Compound, Space group, Theory, Plasma frequency ωp [eV]
Nb₂Fe₄B₂Ru₅Rh₂, Pm, ML-r2SCAN, 2.44
Ag₂Ir₂Nd, P4/nmm, ML-r2SCAN, 3.63